PbZn7(O2)8 [#148] / ML-r²SCANh (remark: without LO-TO splitting) / top zone-centre optical mode: 907 cm⁻¹